Learned estimates of DFT results for materials that may not exist (not first-principles results):

Task: estimate the ML-r²SCAN+D4 result for a (221)-oriented surface of Cd₄OS₃ (P-43m, No. 215).
Answer: surface energy γ 0.6 J/m²

Task: estimate the ML-r²SCAN result for a (011)-oriented surface of TiMn₄CN₄ (Amm2, No. 38).
Answer: surface energy γ 1.3 J/m²

Q: What does ML-r²SCAN+rVV10 give for the (001) surface of Y4Sc3InS12 (P-4)?
A: The surface energy γ is 0.9 J/m².

Task: estimate the ML-r²SCAN result for a (001)-oriented surface of AgZrMg (P4/nmm, No. 129).
Answer: surface energy γ 0.9 J/m²